Surrogate-model predictions

ML-HSE06 run on β-Si3N4, complex of substitutional Cd on the Si sublattice and a Ti atom occupying a Si site finished: defect-pair binding energy for Cd_Si(0) + Ti_Si(0) → Cd_Si–Ti_Si(0) = 0.38 eV